Estimated by a model fitted to DFT

{"formula": "wurtzite GaN", "sg": "P63mc", "case": "substitutional Ge on the Ga site directly beside Mo substituting for Ga", "xc": "estimated HSE06", "fixed-charge binding energy for Ge_Ga(+1) + Mo_Ga(+3) → Ge_Ga–Mo_Ga(+4) [eV]": -1.46}
{"formula": "α-Al2O3", "case": "nearest-neighbor pair of Cl in place of one O atom and Be in place of one Al atom", "xc": "surrogate HSE06", "energy lowering upon pairing, Be_Al(-1) + Cl_O(+1) → Be_Al–Cl_O(0) [eV]": 1.54}